Estimates for ideal, clean interfaces

Pd (100) (Fm-3m) on a Sr4As2O (001) (I4/mmm) substrate was studied in surrogate r²SCAN+rVV10 (remark: this method failed a lab check: work of separation), where its work of separation equals 1.86 J/m^2.
PtO2 (100) (Pnnm) on a ZnSnP2 (110) (I-42d) substrate was studied in surrogate r²SCAN+rVV10, where its work of separation equals 2.71 J/m^2.
Ni3S2 (10-11) (R32) on a TiIr3 (111) (Pm-3m) substrate was studied in surrogate r²SCAN+rVV10, where its work of separation equals 2.75 J/m^2.
MoB2 (10-14) (R-3m) on a Ba2Bi2O5 (10-1) (P2_1/c) substrate was studied in surrogate r²SCAN+rVV10 (remark: this method failed a lab check: work of separation), where its work of separation equals 1.01 J/m^2.
Within surrogate r²SCAN+rVV10, Cu2SnTe3 (010) (Imm2) on a CuAl2 (211) (I4/mcm) substrate is found to have a work of separation of 1.08 J/m^2.
W (110)/PtSi (011) (MnP structure) was studied in surrogate r²SCAN+rVV10 (remark: this method has passed no lab check, and failed one on pairs that react), where its work of separation equals 3.83 J/m^2.
Within surrogate r²SCAN+rVV10, Ga (010)/PbF2 (111) (fluorite structure) (remark: this method failed a lab check: a work of adhesion's change between two substrates) is found to have a work of separation of 0.79 J/m^2.
SrTiO3 (110) (Pm-3m) on a CaTiO3 (100) (Pnma) substrate was studied in surrogate r²SCAN+rVV10, where its work of separation equals 2.81 J/m^2.
Within surrogate r²SCAN+rVV10, Cu3Au (111) (Pm-3m) on a LaZn (100) (Pm-3m) substrate is found to have a work of separation of 2.53 J/m^2.
Within surrogate r²SCAN+rVV10, CoAl (110) (Pm-3m) on a Sr2Nb2O7 (010) (Cmc2_1) substrate (remark: this method failed a lab check: work of separation) is found to have a work of separation of 0.87 J/m^2.
Cu (100) (Fm-3m) on a ZrO2 (210) (Pca2_1) substrate was studied in surrogate r²SCAN+rVV10 (remark: this method failed a lab check: work of separation), where its work of separation equals 1.2 J/m^2.
Pm-3m MgPd(110) on P-3m1 SiTe2(10-10) was studied in surrogate r²SCAN+rVV10, where its work of separation equals 1.36 J/m^2.
Within surrogate r²SCAN+rVV10, YH2 (111) (Fm-3m) on a ZrRh3 (111) (Pm-3m) substrate is found to have a work of separation of 2.68 J/m^2.
Within surrogate r²SCAN+rVV10, P2/c InTaO4(010) on I222 Ag2BaSnS4(001) is found to have a work of separation of 0.61 J/m^2.
Within surrogate r²SCAN+rVV10, SrMg2Bi2 (10-11) (P-3m1) on a CaP (10-10) (P-62m) substrate is found to have a work of separation of 1.07 J/m^2.
BaNb7O9 (001) (P4/mmm) on a HfSiO4 (110) (I4_1/amd) substrate was studied in surrogate r²SCAN+rVV10 (remark: this method failed a lab check: work of separation), where its work of separation equals 0.93 J/m^2.
V5Si3 (100) (I4/mcm) on a Nb4N5 (001) (I4/m) substrate was studied in surrogate r²SCAN+rVV10, where its work of separation equals 3.49 J/m^2.
Within surrogate r²SCAN+rVV10, Ti4O5 (001) (I4/m) on a TiN (100) (Fm-3m) substrate is found to have a work of separation of 3.32 J/m^2.
Ru (10-10) (P6_3/mmc) on a MgPd (100) (Pm-3m) substrate was studied in surrogate r²SCAN+rVV10, where its work of separation equals 3.59 J/m^2.
Within surrogate r²SCAN+rVV10, Mo3B2 (110) (P4/mbm) on a SiO2 (101) (I-42d) substrate (remark: this method failed a lab check: work of separation) is found to have a work of separation of 2.83 J/m^2.
HfH2 (112) (I4/mmm) on a CuAu (101) (P4/mmm) substrate was studied in surrogate r²SCAN+rVV10, where its work of separation equals 2.51 J/m^2.
Within surrogate r²SCAN+rVV10, PtSn2 (111) (Fm-3m) on a Fe3Si (110) (Fm-3m) substrate is found to have a work of separation of 2.06 J/m^2.
Within surrogate r²SCAN+rVV10, NbIr (110) (P4/mmm) on a CoSi (100) (P2_13) substrate is found to have a work of separation of 4.4 J/m^2.
Within surrogate r²SCAN+rVV10, Nb2C (100) (Pnma) on a LiC (112) (Immm) substrate (remark: this method failed a lab check: work of separation) is found to have a work of separation of 1.96 J/m^2.
Within surrogate r²SCAN+rVV10, NbAs (001) (I4_1md) on an YbPd (110) (Pm-3m) substrate is found to have a work of separation of 2.71 J/m^2.
Within surrogate r²SCAN+rVV10, Li (110) (Im-3m) on a PdGe (101) (Pnma) substrate is found to have a work of separation of 2.16 J/m^2.
Within surrogate r²SCAN+rVV10, I4/mmm Sr4P2O(001) on F-43m YPtSb(100) is found to have a work of separation of 1.41 J/m^2.
P213 RhSi(111) on Fm-3m Ir(111) was studied in surrogate r²SCAN+rVV10, where its work of separation equals 4.13 J/m^2.
Within surrogate r²SCAN+rVV10, C2/m As2Te3(201) on Pm-3m CsCl(110) is found to have a work of separation of 0.19 J/m^2.
NbN (100) (Fm-3m) on a PtS (100) (P4_2/mmc) substrate was studied in surrogate r²SCAN+rVV10 (remark: this method failed a lab check: work of separation), where its work of separation equals 1.79 J/m^2.
BaMoO3 (100) (Pm-3m) on a Ti2N (110) (P4_2/mnm) substrate was studied in surrogate r²SCAN+rVV10, where its work of separation equals 4.11 J/m^2.
Within surrogate r²SCAN+rVV10, ScRh3 (111) (Pm-3m) on a SrCaSi (001) (Pnma) substrate (remark: this method failed a lab check: work of separation) is found to have a work of separation of 2.47 J/m^2.